Estimated by a model fitted to DFT

* cubic Cu3Au(110)/rhombohedral NaInS2(10-14) junction: ML-r²SCAN+rVV10 (remark: this method failed a lab check: work of separation) work of separation 1.32 J/m²
* cubic NdCd(111)/tetragonal MnGa(001) junction: ML-r²SCAN+rVV10 work of separation 2.62 J/m²
* tetragonal Ta2Si(101)/cubic Ti3AlC(110) junction: ML-r²SCAN+rVV10 work of separation 4.99 J/m²
* trigonal MgI2(0001)/rhombohedral Ca2Pt3O8(0001) junction: ML-r²SCAN+rVV10 work of separation 0.32 J/m²
* cubic HoHg(110)/rhombohedral YOF(0001) junction: ML-r²SCAN+rVV10 (remark: this method failed a lab check: work of separation) work of separation 0.78 J/m²
* rhombohedral HgIn(10-14)/hexagonal Ru(0001) junction: ML-r²SCAN+rVV10 work of separation 2.59 J/m²
* Pm-3m NiAl(110) on Pmn21 Cu3AsS4(010): ML-r²SCAN+rVV10 (remark: this method failed a lab check: work of separation) work of separation 1.78 J/m²
* Fm-3m Pt(111) on I4/mcm Mo5Si3(100): ML-r²SCAN+rVV10 work of separation 4.91 J/m²
* hexagonal AlB2(10-11)/tetragonal Y2BiO2(001) junction: ML-r²SCAN+rVV10 work of separation 2.26 J/m²
* orthorhombic CuTe(001)/orthorhombic Y4C5(100) junction: ML-r²SCAN+rVV10 work of separation 1.13 J/m²
* orthorhombic CrB4(001)/hexagonal Ta2GaC(0001) junction: ML-r²SCAN+rVV10 work of separation 5.41 J/m²
* Cu3Au(111) on top of anatase-structured TiO2(101): ML-r²SCAN+rVV10 (remark: this method failed a lab check: a work of adhesion's change between two substrates) work of separation 0.72 J/m²
* cubic Nb(111)/trigonal BaMg2As2(0001) junction: ML-r²SCAN+rVV10 (remark: this method failed a lab check: work of separation) work of separation 2.52 J/m²
* P6/mmm TaB2(10-12) on P213 PdGa(100): ML-r²SCAN+rVV10 work of separation 2.83 J/m²
* cubic LaPt2(100)/rhombohedral Ba3V2O8(01-15) junction: ML-r²SCAN+rVV10 (remark: this method failed a lab check: work of separation) work of separation 1.26 J/m²
* cubic Li2S(111)/cubic RaF2(111) junction: ML-r²SCAN+rVV10 work of separation 0.56 J/m²
* cubic ZrC(100)/cubic Ca2Ta2O7(100) junction: ML-r²SCAN+rVV10 (remark: this method failed a lab check: work of separation) work of separation 1.12 J/m²
* cubic MgAl2O4(110)/cubic SrTiO3(100) junction: ML-r²SCAN+rVV10 work of separation 1.65 J/m²
* I4/mmm ZrAl3(001) on I41/amd WB(001): ML-r²SCAN+rVV10 work of separation 3.58 J/m²
* cubic CoSi(110)/cubic TbMg(110) junction: ML-r²SCAN+rVV10 work of separation 2.81 J/m²
* cubic Au(100)/hexagonal VB2(10-12) junction: ML-r²SCAN+rVV10 work of separation 3.38 J/m²
* hexagonal HfB2(10-11)/rhombohedral Ga2O3(0001) junction: ML-r²SCAN+rVV10 (remark: this method failed a lab check: work of separation) work of separation 2.1 J/m²
* tetragonal TiAl(101)/tetragonal Ta5Si3(110) junction: ML-r²SCAN+rVV10 work of separation 3.92 J/m²
* Ia-3 Dy2O3(110) on Fm-3m Na2Te(110): ML-r²SCAN+rVV10 work of separation 0.74 J/m²